| Compound | Symmetry | System | Method | Remark | Ionization potential (IP) [eV] |
|---|---|---|---|---|---|
| Na4O3 | P21/c | (10-1) surface, from the bulk band edges | ML-r²SCAN+rVV10 | - | 2.91 |
| Cs5Se2I | I4/mcm | (211) surface, from the bulk band edges | ML-r²SCAN+rVV10 | - | 2.83 |
| BaNa2CuV2O8 | P-1 | (001) surface, from the bulk band edges | ML-HSE06 hybrid DFT | - | 6.49 |
| Zn(HSeO3)2·2H2O | P21/c | (100) surface, from the bulk band edges | ML-r²SCAN+rVV10 | - | 7.35 |
| Li2SiSe3 | P21/c | (100) surface, from the bulk band edges | ML-HSE06 hybrid DFT | - | 5.91 |
| Ba4ZrO6 | Cm | (31-3) surface, from the bulk band edges | ML-HSE06 hybrid DFT | - | 4.04 |
| Cs4Re6(CN)4S9 | P-1 | (100) surface, from the bulk band edges | ML-HSE06 hybrid DFT | - | 4.81 |
| ScTaO4 (scandium orthotantalate) | P2/c | (010) surface, from the bulk band edges | ML-HSE06 hybrid DFT | - | 8.13 |
| ordered Cs0.5Li0.5Ge | Fd-3m | (110) surface, from the bulk band edges | ML-r2SCAN meta-GGA | - | 2.70 |
| CsLa(CO3)2 | C2/c | (010) surface, from the bulk band edges | ML-HSE06 hybrid DFT | - | 7.22 |
| CaDyVReClO8 | C2/m | (010) surface, from the bulk band edges | ML-HSE06 hybrid DFT | 4f levels left out | 8.55 |
| C13H15CuN3O5 | Pc | (111) surface, from the bulk band edges | ML-HSE06 hybrid DFT | - | 6.71 |
| CdS2 | Pnnm | (110) surface, from the bulk band edges | ML-HSE06 hybrid DFT | - | 5.46 |
| Cd2SnP4 | Pnma | (001) surface, from the bulk band edges | ML-HSE06 hybrid DFT | - | 5.03 |
| Rb2PoI6 | Fm-3m | (111) surface, from the bulk band edges | ML-r²SCAN+rVV10 | - | 6.07 |
| PrOBr (praseodymium oxide bromide) | P21/c | (102) surface, from the bulk band edges | ML-r²SCAN+rVV10 | 4f levels left out | 6.49 |
| MnAs2O6 | P-31m | (10-11) surface, from the bulk band edges | ML-HSE06 hybrid DFT | - | 8.41 |
| Zn5O8 | C2/m | (111) surface, from the bulk band edges | ML-r2SCAN meta-GGA | - | 5.37 |
| PrSc3S6 | P21/m | (010) surface, from the bulk band edges | ML-HSE06 hybrid DFT | 4f levels left out | 6.26 |
| InF3 | P4/mbm | (310) surface, from the bulk band edges | ML-HSE06 hybrid DFT | - | 12.06 |
| Fe2O3 (iron sesquioxide) | R-3c | (0001) surface, from the bulk band edges | ML-r²SCAN+U | - | 5.50 |
| NaAcS2 | R-3m | (01-12) surface, from the bulk band edges | ML-HSE06 hybrid DFT | - | 5.56 |
| SrGa2Se4 (strontium selenogallate) | P21/c | (010) surface, from the bulk band edges | ML-HSE06 hybrid DFT | - | 6.02 |
| Sr2BiNbO6 | Cmc21 | (010) surface, from the bulk band edges | ML-r2SCAN meta-GGA | - | 6.40 |